Values estimated by a neural network for real and hypothetical materials (not first-principles results)

When amorphous yttrium silicon strontium oxynitride (Y₀.₅₁Si₀.₂₅Sr₀.₂₄O₀.₈₈₂N₀.₄₁₅) is calculated with ML-r²SCAN (remark: a learned potential made the glass), the formation energy per atom (ΔEf) is -2.7 eV atom⁻¹.
We ran ML-r²SCAN on amorphous SiO2/HfO2 with an oxide layer of 75% Ge and 25% Nd (remark: a learned potential made the glass; this method failed a lab check; the HfO2 is largely crystalline) and found that its shift in threshold voltage is -0.20 V.
We ran ML-r2SCAN and r2SCAN+rVV10 on Ca2PbSnTeSe3 (Cm) and found that its high-frequency relative permittivity is 12.
We ran ML-GGA-PBEsol on Co₂SnTi (Fm3̄m) and found that its shear modulus is 83 GPa.
We ran ML-r²SCAN on the crystalline Cr₃Be/a-ZrO₂ interface (remark: a learned potential made the glass) and found that its work of separation W_sep without relaxation is 3.4 J m-2.
When the interface between CuPd (110) and berlinite-structured aluminum phosphate (101̄2) is calculated with ML-r2SCAN+rVV10 with HSE06 band edges, the Ec − EF at the interface is 3.2 eV.
We ran ML-r2SCAN with HSE06 band edges on the Ti₃Ir/AlGaN₂ (0001̄) interface (remark: this method failed a lab check) and found that its Ec − EF at the interface is 1.5 eV.
We ran ML-r²SCAN on a neutral silver monovacancy in AgCTi₂ (R3̄m) (at the Ag-rich extreme) and found that its E_form is 1.0 eV.
We ran ML-r2SCAN+rVV10 with HSE06 band edges on a tellurium monovacancy in ordered CaTe₀.₈Se₀.₂ (P3m1) (defect formation energy minimized over growth conditions) (remark: further charges may be stable) and found that its defect formation energy E^f for a mid-gap Fermi level is 0.4 eV.
We ran ML-r²SCAN on an Al₂Ca₃Ge₂(013) slab (Immm) and found that its work function Φ is 2.9 eV.
We ran ML-r2SCAN+rVV10 on Mg3SbP (C2/m) and found that its me* is 0.4 m0.
When Cu₂Pu (P6/mmm) is calculated with ML-r²SCAN (remark: without LO-TO splitting), the highest optical phonon frequency at Γ is 192 cm⁻¹.
When CK₆La₂O₄Si₂ (C2/c) is calculated with ML-r2SCAN+rVV10, the estimated energy gap is 0.0 eV.
When Ti3GaN (Imma) is calculated with ML-r²SCAN, the plasma energy is 2.3 eV.
We ran ML-r2SCAN with HSE06 band edges on Sb on Ge's site in Ge(SeO3)2 (Pa-3) (remark: further charges may be stable) and found that its (-1/0) level relative to the valence band maximum is 4.1 eV.
We ran ML-r²SCAN on a dilute Zn dopant in Co (Im3̄m) and found that its solution energy relative to the elemental solute is 0.1 eV.
We ran ML-r²SCAN on Ni/V site exchange in CrNiV₂ (P4/mmm) (charge: 0) and found that its formation energy of a close antisite pair is 0.4 eV.
We ran ML-HSE06 on O₆Sr₂TaZn (P2₁/c) and found that its estimated energy gap is 0.0 eV.
When CuMg2Cr3O8 (R3m) is calculated with ML-r2SCAN+U (remark: without LO-TO splitting), the highest optical phonon frequency at Γ is 674 cm⁻¹.
We ran ML-r2SCAN+rVV10 on bilayer SiP (remark: this method failed a lab check) and found that its work of adhesion is 0.25 J m-2.
We ran ML-HSE06 on BaGeNa₂Se₃Te (Cm) and found that its estimated energy gap is 1.9 eV.
When a-Se₀.₄₂As₀.₃₁Ge₀.₂₇ is calculated with ML-r2SCAN+rVV10 (remark: a learned potential made the glass), the formation energy per atom (E_form) is -0.1 eV atom⁻¹.
We ran ML-r²SCAN on Al₃Sr₃Zn₂ (Pnnm) and found that its plasma energy is 2.8 eV.
We ran ML-HSE06 on a europium-on-zinc substitution in Ga₂S₄Zn (I4̄) (remark: further charges may be stable) and found that its (0/+1) level relative to the valence band maximum is 1.1 eV.
We ran ML-r2SCAN+U on a CuH₂O₈S₂(001) slab (P1̄) (from the bulk band edges) and found that its ionization potential is 8.2 eV.
When an Au₁₂C₂₁Fe₂Ti₂₈(102̄) slab (P1̄) is calculated with ML-RPBE, the DFT-RPBE adsorption energy E_ads of Cl is -1.8 eV.
When pentamolybdenum trisilicide (101) on ferroelectric orthorhombic hafnium oxide (100), lattice match 2 is calculated with ML-r2SCAN+rVV10 with HSE06 band edges (remark: this method failed a lab check), the Ec − EF at the interface is 1.8 eV.
We ran ML-r2SCAN+rVV10 with HSE06 band edges on HoHg (100) on indium nitride (101̄0) (remark: this method failed a lab check; 4f levels left out) and found that its Ec − EF at the interface is -0.9 eV.
When a Ga₃O₁₄SbSi₂Sr₃(101̄0) slab (P321) is calculated with ML-r²SCAN, the ionization potential is 6.2 eV.
When BeCdSi2P4 (I-42m) is calculated with ML-evGW0, the estimated energy gap is 1.7 eV.
We ran ML-r²SCAN on an Ir₅MnTi₄(001) slab (P4/mmm) and found that its work function Φ is 3.8 eV.
We ran ML-r2SCAN+rVV10 on amorphous boron magnesium oxynitride (B₀.₇₆Mg₀.₂₄O₀.₄₄₉N₀.₆₂) (remark: a learned potential made the glass) and found that its E-modulus is 107 GPa.